# ML estimates for materials that may not exist (not first-principles results)

Formula & Symmetry & Method & Result \\
\hline
Ti3TaSe3 & I4132 & ML-r²SCAN & interband ε2 at 0.5 eV 60 \\
Ni5SbW4 & P4/mmm & ML-r²SCAN & Debye temperature θD 350 K \\
Mn6SiPo4H7C10 & Cmc21 & ML-r²SCAN+rVV10 & atomization energy per atom 4.6 eV/atom \\
Pd2CaO4 & R3m & ML-r²SCAN & K/μ 3.8 \\
Ge6H10O & P212121 & ML-r²SCAN+rVV10 & elastic constant C13 6 GPa \\
B22H30FeO4 & P-1 & ML-r²SCAN+rVV10 & estimated dE_g^dir/d ln V 0.0 eV \\
Ba6Ca2MgBe3S12 & P1 & ML-r²SCAN+rVV10 shifted to the HSE06 gap & direct optical absorption coefficient α at λ = 589 nm 0 per μm \\
Ni3SnO5 & C2221 & ML-r²SCAN+U and HSE06 & strongest infrared line wavenumber 436 1/cm \\